Q: What does ML-r2SCAN+rVV10 with HSE06 band edges give for the TlInSe2(211)/ZnTe(100) interface?
A: The valence band discontinuity ΔEv (positive if higher in TlInSe2) is -0.30 eV.

Task: estimate the ML-r2SCAN+rVV10 with HSE06 band edges result for the CdF2(110)/ZrS3(001) interface.
Answer: valence band discontinuity ΔEv (positive if higher in CdF2) -1.85 eV

Q: What does ML-r2SCAN+rVV10 with HSE06 band edges give for the RbNdSe2(10-14)/GaGeTe(0001) interface (remark: 4f levels left out)?
A: The valence band discontinuity ΔEv (positive if higher in RbNdSe2) is -0.35 eV.

Task: estimate the ML-r2SCAN+rVV10 with HSE06 band edges result for the CsCl(110)/BaAl4O7(110) [C2/c] interface.
Answer: valence band discontinuity ΔEv (positive if higher in CsCl) -0.70 eV

Task: estimate the ML-r2SCAN+rVV10 with HSE06 band edges result for the perovskite CaSnO3(100)/YAlO3(100) interface, lattice match 2.
Answer: valence band discontinuity ΔEv (positive if higher in CaSnO3) -0.10 eV

Q: What does ML-r2SCAN+rVV10 with HSE06 band edges give for the ZnSiAs2(100)/BaO(100) interface?
A: The valence band discontinuity ΔEv (positive if higher in ZnSiAs2) is 1.39 eV.

Task: estimate the ML-r2SCAN+rVV10 with HSE06 band edges result for the Ba2NF(0001)/ZrGeTe4(010) interface.
Answer: valence band discontinuity ΔEv (positive if higher in Ba2NF) -0.05 eV

Task: estimate the ML-r2SCAN+rVV10 with HSE06 band edges result for the SiO2(100) [P41212]/Rb2PtCl6(110) interface.
Answer: valence band discontinuity ΔEv (positive if higher in SiO2) -1.22 eV

Task: estimate the ML-r2SCAN+rVV10 with HSE06 band edges result for the SrMg2Sb2(0001)/cubic C(111) interface.
Answer: valence band discontinuity ΔEv (positive if higher in SrMg2Sb2) 0.65 eV

Task: estimate the ML-r2SCAN+rVV10 with HSE06 band edges result for Fm-3m LaP(100) on F-43m SiC(110), fit 2.
Answer: valence band discontinuity ΔEv (positive if higher in LaP) 1.33 eV

Q: What does ML-r2SCAN+rVV10 with HSE06 band edges give for Fdd2 Sr3As4(110) on F-43m SiGe(110)?
A: The valence band discontinuity ΔEv (positive if higher in Sr3As4) is -0.53 eV.

Q: What does ML-r2SCAN+rVV10 with HSE06 band edges give for the Ac2O3(0001)/hexagonal MoTe2(0001) interface?
A: The valence band discontinuity ΔEv (positive if higher in Ac2O3) is -0.96 eV.

Q: What does ML-r2SCAN+rVV10 with HSE06 band edges give for P-3m1 SrMg2Sb2(0001) on R-3m SrCN2(11-20)?
A: The valence band discontinuity ΔEv (positive if higher in SrMg2Sb2) is 2.48 eV.

Task: estimate the ML-r2SCAN+rVV10 with HSE06 band edges result for P4/nmm CaHI(001) on F-43m GaAs(100), fit 2.
Answer: valence band discontinuity ΔEv (positive if higher in CaHI) -2.17 eV

Q: What does ML-r2SCAN+rVV10 with HSE06 band edges give for P42/nmc Zn3P2(100) on P2/c GdTaO4(010) (remark: 4f levels left out)?
A: The valence band discontinuity ΔEv (positive if higher in Zn3P2) is 4.22 eV.

Task: estimate the ML-r2SCAN+rVV10 with HSE06 band edges result for the CuAlS2(101)/rhombohedral MoS2(0001) interface.
Answer: valence band discontinuity ΔEv (positive if higher in CuAlS2) -0.23 eV